NaMnPaS4 (space group Imma), S_Mn defect, optimal growth conditions for forming the defect by ML-r2SCAN+rVV10 with HSE06 band edges (remark: further charges may be stable) → defect formation energy with EF halfway between the VBM and CBM 1.39 eV
NbRhS4 (space group Pmn2_1), Rh_Nb defect, optimal growth conditions for forming the defect by ML-r2SCAN+rVV10 with HSE06 band edges (remark: further charges may be stable) → defect formation energy with EF halfway between the VBM and CBM 1.18 eV